Estimated by a model fitted to DFT

## TiS2(0001) with a CrI3(0001) overlayer
ML-predicted r2SCAN+rVV10 results
work of separation: 0.28 J/m²

## LiBr(100) with a Ni2Ge(001) overlayer
ML-predicted r2SCAN+rVV10 results
remark: this method failed a lab check: work of separation
work of separation: 0.85 J/m²

## TiO2(110) [P42/mnm] with a Ti3B4(001) overlayer
ML-predicted r2SCAN+rVV10 results
remark: this method failed a lab check: work of separation
work of separation: 3.11 J/m²

## SrMg2Bi2(10-11) with a PbTe(100) overlayer
ML-predicted r2SCAN+rVV10 results
work of separation: 0.65 J/m²